Rough figures, taken from calculations and perturbed at random.

Within approximate HSE06, the partitioning energy (bulk Al0.25Ga0.75N minus bulk GaN) for germanium sitting on aluminum or gallium sites where the Al0.25Ga0.75N layer meets the underlying GaN(0001) (2.85×10¹⁴ per cm²) comes to 0.02 eV.
This section concerns interstitial lithium at the interface of Si0.5Ge0.5 grown on (001)-oriented silicon (1.69×10¹⁴ per cm²) (remark: the alloy is an ordered stand-in), whose partitioning energy (bulk Si0.5Ge0.5 minus bulk Si) in approximate HSE06 is -0.08 eV.
The approximate HSE06 number for the partitioning energy (bulk Si0.5Ge0.5 minus bulk Ge) of F as an interstitial at the interface of Si0.5Ge0.5 on Ge(001) (1.55×10¹⁴ per cm²) (remark: the alloy is an ordered stand-in) is -0.21 eV.
Method: approximate r²SCAN; property: partitioning energy (bulk In0.5Al0.5As minus bulk In0.5Ga0.5As); structure: interfacial As-site Te in the In0.5Al0.5As/In0.5Ga0.5As(001) heterostructure (1.44×10¹⁴ per cm²); value: about 0.4 eV.
Method: approximate HSE06; property: partitioning energy (bulk In0.25Ga0.75As minus bulk GaAs); structure: magnesium sitting on gallium or indium sites where the In0.25Ga0.75As layer meets the underlying GaAs(001) (1.56×10¹⁴ per cm²); value: -0.28 eV.
Density functional theory with approximate r²SCAN puts the partitioning energy (bulk Al0.25Ga0.75N minus bulk GaN) for Zn in place of Al or Ga at the interface of Al0.25Ga0.75N on GaN(0001) (2.85×10¹⁴ per cm²) at 0.01 eV.
The entry for boron occupying germanium or silicon sites at the interface of silicon grown on (001)-oriented Si0.75Ge0.25 (1.66×10¹⁴ per cm²) (remark: the alloy is an ordered stand-in) records the approximate HSE06 dopant energy in bulk Si relative to bulk Si0.75Ge0.25 as 0.1 eV.
The table lists the approximate r²SCAN partitioning energy (bulk Al0.5Ga0.5As minus bulk GaAs) for interfacial As-site O in the Al0.5Ga0.5As/GaAs(001) heterostructure (1.56×10¹⁴ per cm²) as about -1.01 eV.
Property: E(impurity in Ge) − E(impurity in Si); system: Pb replacing Ge or Si at the interface between Ge and the Si(110) substrate (1.59×10¹⁴ per cm²); approximate r²SCAN value: 0.04 eV.
The predicted E(impurity in Ge) − E(impurity in Si) for C replacing Ge or Si at the interface between Ge and the Si(111) substrate (1.95×10¹⁴ per cm²), using approximate HSE06, is 0.2 eV.
Question: For manganese sitting on aluminum or gallium sites where the Al0.25Ga0.75As layer meets the underlying GaAs(001) (1.56×10¹⁴ per cm²), what is the partitioning energy (bulk Al0.25Ga0.75As minus bulk GaAs) in approximate HSE06? Answer: about 0.0 eV.
The partitioning energy (bulk Al0.5Ga0.5As minus bulk GaAs) obtained with approximate r²SCAN for O in place of As at the interface of Al0.5Ga0.5As on GaAs(001) (1.56×10¹⁴ per cm²) is about -1.01 eV.
For bismuth occupying germanium or silicon sites at the interface of silicon grown on (001)-oriented Si0.75Ge0.25 (1.66×10¹⁴ per cm²) (remark: the alloy is an ordered stand-in), the dopant energy in bulk Si relative to bulk Si0.75Ge0.25 expected from approximate HSE06 is about 0.0 eV.
